Machine-learning estimates, not calculations

monoclinic ZrO2, Na substituting for Zr next to a N interstitial
functional: surrogate HSE06
remark: shallow levels aren't counted
ε(0/-1) measured down from the conduction band edge: 3.48 eV

4H-SiC, first-neighbour pair formed by one Ge atom in place of a host C atom and Pt substituting for Si
functional: ML-predicted HSE06
remark: shallow levels aren't counted
E_C − ε(-1/-2): 0.55 eV